Surrogate-model predictions

Q: What does ML-HSE06 give for the Na interstitial adjacent to a single Hf atom replacing Al in wurtzite AlN?
A: The complex binding energy, Hf_Al(0) + Na_i(+1) → Hf_Al–Na_i(+1) is 0.41 eV.

Task: estimate the estimated r2SCAN result for Si-site Y with an adjacent Si vacancy carrying total charge +1 in SiC (3C).
Answer: hopping barrier for long-range diffusion 6.17 eV

Task: estimate the estimated HSE06 result for the Zn_Si-K_i pair in diamond cubic Si in Fd-3m (remark: shallow levels aren't counted).
Answer: transition level above valence band (0/-1) 0.33 eV

Q: What does ML-predicted HSE06 give for the C_N-Cd_B pair in bulk hexagonal BN?
A: The binding energy for E_F pinned at the valence band's top is 2.29 eV.